# ML estimates for real and hypothetical materials

With ML-DFT-r2SCAN, we obtain for the (112) surface of SrO in P42/mmc (from the bulk band edges) an ionization energy of 3.1 eV.